Estimates, from a fitted model

Each compound, then its ML-estimated stiffness coefficient C12 [GPa]
SnCr3 is 56
Ti0.94V0.06 is 80
V0.8Cr0.2 is 130
NbPdSeBr5 is 8
Mn2.43Fe0.47Ca0.12Al1.98Si2.9Se0.1O12 is 110
KAg3O2 is 29
BaCl0.9Br0.1F is 27
PbZn0.6Nb0.4Se3 is 22
Fe0.01Re0.99 is 270
Zr(WSe4)2 (P2_13, No. 198) is 21
Tb2Te2O7 is 55
MnGa2Ag2Se5 is 43
CrS1.393Sr0.597 is 39
CaZn(CO3)2 is 90
YbRu2Cu9 is 120
Nb3In7 is 73
Hf17Ge31 is 79
SnRh7 is 190
In5SiO2 is 47
Pr0.75Dy0.25B5.87 is 35
Tm0.7Dy0.3 is 30
TaVMo is 170
Ca2.99Mg0.01Fe1.96Al0.04Ge3O12 is 90
Mg3TbNi2 is 48
Zn2Ge is 47
Cu0.97Au0.03 (Fm-3m, No. 225) is 120
Ag0.97Au0.03 is 90
V0.8Ti0.2C0.88 is 120
BeZnCl4 is 10
AlSb0.99As0.01 is 44
TlP0.08As3.92F13 is 9